## Ni7Ga3 (C2/m), (100) facet
ML-r²SCAN results
electron work function: 4.5 eV